Approximate values from a learned model for real and hypothetical materials (not simulated directly)

Q: What does ML-r2SCAN+rVV10 give for hexagonal SrAg5(0001) on a trigonal HfSe2(0001) substrate (remark: this method failed a lab check)?
A: The interface separation energy is 0.9 J/m^2.